Estimated by a model fitted to DFT

* monoclinic HfO2, first-neighbour pair formed by Na on the Hf sublattice and one Na atom in place of a host Hf atom: surrogate HSE06 pair binding energy at total charge -1 1.2 eV
* 4H-SiC, Sc_Si-Te_Si pair: estimated HSE06 association energy for Sc_Si(-1) + Te_Si(+1) → Sc_Si–Te_Si(0) 0.58 eV
* diamond cubic Si, F_Si-Pd_Si complex: estimated HSE06 binding energy (positive if they attract) (F_Si(+2) + Pd_Si(0) → F_Si–Pd_Si(+2)) 1.9 eV